ML-r2SCAN meta-GGA predicts that Al1 C1 Mo1 V1 (R3m) has a Drude plasma frequency of 4.10 eV. ML-HSE06 hybrid DFT gives MgAlZn2AgS5 (C2221) an estimated band gap of 3.26 eV. ML-r2SCAN+U predicts that Mo1 O6 Sc1 Zr1 (P42nm) has a hole effective mass of 6.2 m_e. ML-r2SCAN meta-GGA predicts that F3 K2 Li1 (Im-3m) has a hole effective mass of 5.2 m_e. ML-r2SCAN meta-GGA predicts that Ag1 Ca2 Ge1 Hf3 (F-43m) has a resistivity ρ at 300 K of 126 μΩ·cm. ML-r2SCAN+rVV10 predicts that Br8 Ca1 Cs3 Rb3 (R-3m) has a hole effective mass of 6.9 m_e. an ML model of a learned potential gives melt-quenched amorphous Te0.69Mg0.19Al0.12O1.75 a ρ of 4.36 g cm⁻³. ML-r2SCAN+rVV10 gives CuZn(110) bonded to ZrSi(111) (remark: this method failed a lab check) an interface separation energy of 2.63 J/m^2. ML-r2SCAN+rVV10 predicts that melt-quenched amorphous Zn0.77La0.1Sn0.07Zr0.06Ox (remark: a learned potential made the glass) has a formation energy per atom of -1.99 eV atom⁻¹. ML-r2SCAN meta-GGA gives a neutral Pt vacancy in PtRe2 (Fm-3m) (Pt-rich) an energy of formation of 2.49 eV. ML-r2SCAN+rVV10 gives amorphous Zr70H30 at 1.953 g/cm³ (remark: a learned potential made the glass) a formation energy per atom of -0.23 eV atom⁻¹. ML-HSE06 + SOC gives the interface of InAlSb (In fraction 0.25) with In0.875Ga0.125As0.6875P0.3125 grown on InP(001) (remark: this method failed a lab check) a ΔEv (In0.25Al0.75Sb relative to In0.875Ga0.125As0.6875P0.3125) of 0.71 eV. ML-r2SCAN meta-GGA predicts that the (111) surface of Ag2ZnSiTeSe3 (Cm) has a surface energy per unit area of 0.33 J/m^2. ML-r2SCAN meta-GGA predicts that melt-quenched amorphous C0.68W0.27Ta0.05 (remark: a learned potential made the glass) has a formation energy per atom of 0.24 eV atom⁻¹. ML-r2SCAN meta-GGA predicts that the (115) surface of TcCr4 (Fmmm) has a workfunction of 4.58 eV. ML-r2SCAN meta-GGA gives Cl10 Cu4 V2 Y1 (R3) a rigidity modulus of 10.4 GPa. ML-r2SCAN meta-GGA predicts that BaCu2O3 (Pmmn) has a hole effective mass of 1.33 m_e. ML-r2SCAN meta-GGA predicts that K1 Pa1 Pb1 S4 (Imma) has a bulk modulus B0 of 35.2 GPa. ML-r2SCAN meta-GGA gives C2 Co2 Lu1 Y1 (P-6) a Drude plasma frequency of 1.71 eV. ML-r2SCAN meta-GGA predicts that Al2 Be1 P4 Si1 (I-42m) (at 300 K) has a phonon thermal conductivity of the isotopically pure crystal of 77 W/(m·K). ML-r2SCAN+rVV10 predicts that a neutral Se vacancy (V_Se) in Ba3 Pb2 Se5 (C2/m) (Se-rich) has an energy of formation of 3.51 eV. ML-r2SCAN+rVV10 predicts that Ga1 P1 S1 Si1 (P3m1) has an estimated band gap of 1.28 eV. ML-r2SCAN+rVV10 predicts that C28H20Pt2 (P-1) has a conduction-band effective mass of 3.1 m_e. ML-r2SCAN meta-GGA predicts that SrSc4S4 (C2/m) has a Drude plasma frequency of 2.53 eV.